# Estimates from a network trained on simulations (not calculations)

Ba2 Se4 Si1 in P2₁/m, Br_Se center by ML-r2SCAN+rVV10 with HSE06 band edges (remark: further charges may be stable) → transition level above valence band (+1/0) 2.07 eV
amorphous C56Si19H18B7 at 2.181 g/cm³ by ML-r2SCAN+rVV10 (remark: a learned potential made the glass) → Young's modulus 168 GPa
bcc tantalum, dilute Ti impurity by ML-DFT (r2SCAN) → heat of solution from its element 0.30 eV
Ag1 In3 Zr1 in P1 by ML-DFT (r2SCAN) → formation energy -0.20 eV/atom